- rhombohedral Ca₂CO₄ in #148: ML-r²SCAN, quasi-harmonic to first order r2SCAN-calculated average linear thermal expansivity at T = 300 K 8.1 10⁻⁶/K
- monoclinic Li₂La₂NpCu₈S₁₀ in #12: ML-r²SCAN orientation-averaged linear expansion coefficient α(300 K) 16.5 10⁻⁶/K
- ZrYBi in P4/nmm: ML-r²SCAN+rVV10 orientation-averaged linear expansion coefficient α(300 K) 9.6 10⁻⁶/K
- orthorhombic scandium strontium silicide ScSrSi₃ in #65: ML-r²SCAN, quasi-harmonic to first order r2SCAN-calculated average linear thermal expansivity at T = 300 K 12.6 10⁻⁶/K